Machine-learning estimates, not calculations

Within ML-predicted HSE06, the Si_In substitutional defect and a single Be atom replacing In on neighbouring sites in bixbyite In2O3 (remark: shallow levels aren't counted) is found to have a +2/+1 charge-state transition energy above the VBM of 0.89 eV.
Ti on the Ga sublattice and Fe at a site normally held by Ga side by side in monoclinic Ga2O3 was studied in ML-HSE06, where its binding energy with pair and constituents neutral equals 0.29 eV.
Substitutional silicon on the carbon sublattice beside a nitrogen atom occupying a carbon site in diamond was studied in ML-predicted HSE06, where its energy gain upon N_C(0) + Si_C(0) → N_C–Si_C(0) equals 1 eV.
A single As atom replacing O immediately neighbouring one Mn atom in an interstitial position in cubic Sc2O3 in Ia-3 was studied in ML-estimated HSE06 (remark: shallow levels aren't counted), where its +4/+3 level relative to the VBM equals 1.63 eV.
P at a Si site next to a Cr interstitial in α-quartz SiO2 was studied in estimated HSE06 (remark: shallow levels aren't counted), where its CBM-referenced depth of ε(+3/+2) equals 6.42 eV.
P migration by the vacancy mechanism in Si3N4 in P63/m (β-phase, on N's site, paired with a vacancy of N, charge +3) was studied in ML-estimated HSE06, where its hopping barrier for long-range diffusion equals 3.87 eV.
Be on In's site next to F on O's site in crystalline InGaZnO4, with Ga and Zn ordered in rows was studied in ML-predicted HSE06, where its charge-conserving binding energy for Be_In(+1) + F_O(+1) → Be_In–F_O(+2) equals 0.15 eV.
Se on the O sublattice as a nearest neighbour of a single Cu interstitial in monoclinic HfO2 in P21/c was studied in ML-predicted HSE06 (remark: shallow levels aren't counted), where its thermodynamic +1/-1 level above the valence band equals 4.73 eV.
Within estimated r2SCAN, the interstitial In atom, q = +3 in SiC in P63mc (4H) is found to have a migration barrier of 2.28 eV.
A complex of bromine substituting for oxygen and a Mg_Hf substitution in hafnon, HfSiO4 was studied in ML-predicted HSE06, where its charge-conserving binding energy for Br_O(+2) + Mg_Hf(+1) → Br_O–Mg_Hf(+3) equals 1.42 eV.
Te on F moving with a neighbouring V_F with charge 0 in orthorhombic YF3 was studied in estimated r2SCAN, where its energy barrier for diffusion (excluding formation) equals 1.78 eV.
Al atom at an interstitial site with charge +1 in ZnO (wurtzite) was studied in surrogate r2SCAN, where its migration barrier equals 1.09 eV.
A nearest-neighbor pair of a Mn atom at an interstitial site and interstitial Mn in cubic CeO2 was studied in estimated HSE06 (remark: shallow levels aren't counted), where its charge transition level (+2/+1) below the conduction band minimum equals 0.73 eV.
Within ML-HSE06, P on In's site next to Ti on In's site in zinc-blende InP in F-43m is found to have a pair binding energy for a Fermi level at mid-gap of -0.26 eV.
Vanadium at an interstitial site neighboring H at an interstitial site in α-alumina was studied in estimated HSE06, where its binding energy Eb for neutral pair from neutral constituents (positive means attraction) equals 3.2 eV.
Within estimated r2SCAN, the 0 state of Sn atom at an interstitial site in TiO2 (rutile) is found to have a migration barrier of 1.27 eV.